Crystal	Space group	Case	Method	Remark	Result
Ga0.25Al0.75As–In0.5625Al0.4375As0.6875Sb0.3125 heterointerface, pseudomorphic on InP(001)	-	-	ML-HSE06+SOC	this method failed a lab check	valence-band offset (Al0.75Ga0.25As minus In0.5625Al0.4375As0.6875Sb0.3125) -0.5 eV
DyRhGa5	P4/mmm	-	ML-LDA	-	compression modulus 109 GPa
ordered Zr0.2Ti0.8N	#87	(310) slab	ML-r2SCAN	-	work function 2.6 eV
amorphous Si39Nb33Hf16Bi12 oxide	-	-	ML-r2SCAN+rVV10	a learned potential made the glass	elastic modulus 67 GPa